Estimates from a network trained on simulations for known or invented materials:

* Ga$_2$Au$_3$Y$_2$ (C2/m, no. 12), (010) surface plane: ML-r²SCAN surface energy 1.3 J/m2
* ZrPb$_2$O$_5$ (P2$_1$2$_1$2$_1$, no. 19), (001) surface plane: ML-r²SCAN surface energy 0.7 J/m2
* Er3CuAl3Si2 (P-62m), (21-30) surface: ML-r²SCAN surface energy 1.4 J/m2
* YPd2 (Fd-3m), (111) surface: ML-r²SCAN surface energy 1.4 J/m2
* elemental tantalum (Cm, no. 8), (510) surface plane: ML-r²SCAN surface energy 2.7 J/m2
* trigonal Na2CoN (#164), (01-11) slab: ML-r²SCAN surface energy 0.5 J/m2
* MgSb$_2$ (I4$_1$22, no. 98), (110) surface plane: ML-r2SCAN+rVV10 surface energy 0.5 J/m2
* LiAuAl (P-6m2), (10-11) surface: ML-r²SCAN surface energy 0.9 J/m2
* FeZn$_{11}$Ba (C2/m, no. 12), (010) surface plane: ML-r²SCAN surface energy 0.9 J/m2
* HfMgBaSe$_4$ (Pnma, no. 62), (102) surface plane: ML-r²SCAN surface energy 0.5 J/m2
* HfLa$_2$O$_4$ (Cm, no. 8), (021) surface plane: ML-r²SCAN surface energy 1.1 J/m2
* Sc$_3$NiGe$_4$ (Fddd, no. 70), (011) surface plane: ML-r²SCAN surface energy 1.2 J/m2